Surrogate-model predictions

At the ML-estimated HSE level, Se on O's site next to Y on Zr's site in HfZrO4 (Pc) (an ordered alloy) shows a binding energy (positive if they attract) (Fermi level at the host's own trapped hole's level) of 1.15 eV.
According to ML-r²SCAN, carbon hopping between interstitial positions in zinc-blende ZnSe (doubly positive) has a migration barrier of 0.83 eV.
According to estimated HSE, a complex of substitutional zinc and a chlorine interstitial defect in diamond-cubic Ge (Fd-3m) has a binding energy (positive if they attract) (Fermi level at the conduction band's bottom) of 0.92 eV.
According to ML-estimated HSE, a complex of substitutional silicon on the boron site and a manganese interstitial defect in cubic BAs (F-43m) has a binding energy (positive if they attract) (Si_B(+1) + Mn_i(+1) → Si_B–Mn_i(+2)) of -0.44 eV.